Predictions of a model fitted to DFT for real and hypothetical materials.

When Zr4Ir7Ge6 (space group Im-3m, cubic) is calculated with ML-r2SCAN meta-GGA, the ρλ is 41 ×10⁻¹⁶ Ω m².